Estimates, from a fitted model

compound | ML-estimated fundamental band gap [eV]
Na₃CrClO₄: 3.01
KSbTe₃: 0.82
CsZr0.4W1.6O6: 3.52
CaMg₀.₈Sr₁.₂N₂: 2.47
Zn0.42Cd0.58Te: 1.82
Mg₀.₅Zn₀.₅Cl₂O₈: 7.52
BaSr2SO6: 5.56
Zn(GeTe2)2: 0.92
Ga0.72Sm0.28PO4: 6.24
H3As: 5.30
Si0.5Ge0.5Te2: 0.62
La2Ni0.22Mn0.78O4: 3.05
InP₀.₀₄Sb₀.₉₆: 0.18
Ge₂OSe: 1.57
Tl₀.₃₃Cs₀.₆₇AsSe₂: 1.64
P₀.₃V₀.₇MoO₅: 1.66
BiCrHO5: 2.14
CoP₆H₉C₃: 2.45
Sr6Ga4B14O33: 4.94
NaZn₄Ga₅Se₁₂: 2.45
Ba1.812H2.618Br0.5Cl0.5: 3.20
PdH₄SeO₅: 2.65
Li₃ZnMnN₃: 1.21
CoH₆MgNa: 3.02
NaScMo₂S₈: 1.69
SrIn₂Se₂Te₂: 1.72
Tl₄(ZrSe₅)₃: 1.11
La₀.₀₃Nd₀.₉₇AsO₄: 5.30
Ca1.9Zn0.1GeN2: 1.44
Ho₃As₂Pd₃S₆: 1.43
PPbS₁.₅O₁.₅ (P2₁/c, No. 14): 3.15
Ca₄SbPS: 1.64